According to ML-r2SCAN, Pd3Pt2Ga4 (C2/m) has a smallest intraband plasma frequency of 4.56 eV.
According to ML-r2SCAN, SrBa2In2 (P4/mbm) has a smallest intraband plasma frequency of 1.74 eV.
At the ML-r2SCAN+rVV10 level, Sc4GeTe4 (Ibam) shows a smallest intraband plasma frequency of 1.17 eV.
According to ML-r2SCAN+rVV10, SrZrTe4 (Cmcm) has a smallest intraband plasma frequency of 0.93 eV.